Formula & Method & Remark & Gravimetric density [g/cm³] \\
\hline
amorphous Al78Hf12Ti10 oxide & ML-r2SCAN+rVV10 & a learned potential made the glass & 4.27 \\